| Compound | Functional | Remark | Elastic modulus (E) [GPa] |
|---|---|---|---|
| amorphous Si64Ti36 oxide | ML-r²SCAN+rVV10 | a learned potential made the glass | 65 |
| 64ZrO2–19HfO2–17MgO glass (mol%) | ML-r²SCAN+rVV10 | a learned potential made the glass | 140 |
| amorphous Ag11Ti26Ge63 | ML-r²SCAN+rVV10 | a learned potential made the glass | 83 |
| 73.4SiO2–26.6Ta2O5 glass (mol%) | ML-r²SCAN+rVV10 | a learned potential made the glass | 71 |